Estimated by a model fitted to DFT

alpha-gallium nitride, (N_i–F_N) defect complex / ML-DFT-HSE06 / binding energy E_b (> 0 is attractive) for E_F = E_v + E_g/2 1.64 eV
baddeleyite-type hafnium oxide, (Sr_Hf–Be_Hf) defect complex / ML-DFT-HSE06 / binding energy E_b (> 0 is attractive) for E_F = E_v + E_g/2 -0.15 eV
ordered Hf0.5Zr0.5O2 [Pc, no. 7], (Fe_Hf–Be_Hf) defect complex, an ordered alloy / ML-predicted DFT-HSE06 / binding energy E_b (> 0 is attractive) for Be_Hf^+1 + Fe_Hf^+1 ⇌ (Be_Hf–Fe_Hf)^+2 0.53 eV
4H-silicon carbide, (V_C–Ca_Si) defect complex / estimated DFT-HSE06 / binding energy E_b (> 0 is attractive) for Ca_Si^0 + V_C^+2 ⇌ (Ca_Si–V_C)^+2 2.91 eV
beta-Ga2O3 [C2/m], La on Ga's site next to Sn on Ga's site / surrogate DFT-HSE06 / binding energy E_b (> 0 is attractive) for La_Ga^+1 + Sn_Ga^+1 ⇌ (La_Ga–Sn_Ga)^+2 -0.24 eV
theta-alumina [C2/m, no. 12], (Re_Al–Hf_Al) defect complex / surrogate DFT-HSE06 / binding energy E_b (> 0 is attractive) for n-type limit, E_F = E_c 0.68 eV
α-quartz silica, (Y_Si–C_O) defect complex / ML-DFT-HSE06 / binding energy E_b (> 0 is attractive) for neutral pair from neutral constituents 2.79 eV
α-quartz GeO2 [P3121], Na on Ge's site next to interstitial Cl / ML-DFT-HSE06 / binding energy E_b (> 0 is attractive) for Na_Ge^-3 + Cl_i^+1 ⇌ (Na_Ge–Cl_i)^-2 3.69 eV
cubic yttrium oxide [Ia-3, no. 206], (O_i–Na_Y) defect complex / surrogate DFT-HSE06 / binding energy E_b (> 0 is attractive) for Na_Y^0 + O_i^0 ⇌ (Na_Y–O_i)^0 1.52 eV